Machine-learning estimates, not calculations

surrogate r2SCAN+rVV10 run on orthorhombic NiSi (111) with a hexagonal AuSn (0001) overlayer finished: work of separation = 2.47 J m-2